At the ML model of the study of adsorption in HSE06+D4 (starting from r2SCAN+rVV10's structures) level, the (010) surface of FrLaCdTe3 [Cmcm] shows an E$_{ads}$(H) from HSE06+D4 of 1.67 eV. At the ML-HSE06 level, triclinic C$_{5}$H$_{7}$Br$_{5}$S$_{6}$ [No. 2] shows a predicted E$_{gap}$ of 2.56 eV. At the ML model of a learned potential level, non-crystalline Si-Sr-Al-O (cation ratio Si:Sr:Al = 47:34:19) shows a mass density ρ$_{m}$ of 3.21 g/cc. At the ML-r2SCAN level, monoclinic Ga$_{2}$Ba$_{5}$Ge$_{7}$(11$\bar{1}$) [No. 12] shows a specific surface energy of 0.58 J m⁻².